According to ML-r2SCAN, Ga2O5Sr2 [Pnma] has a linear pressure coefficient of Eg of 28 meV/GPa.